Calculated results with some random noise added

When substitutional La on the Hf site directly beside one Ta atom in place of a host Hf atom in HfO2 (space group Pca21) is calculated with approximate HSE06 (remark: some electrons of La_Hf–Ta_Hf(-5) may be the host's own; La_Hf–Ta_Hf(-5) may not be converged; some electrons of Ta_Hf(-4) may be the host's own), the binding energy (positive if they attract) (La_Hf(-1) + Ta_Hf(-4) → La_Hf–Ta_Hf(-5)) is -0.04 eV.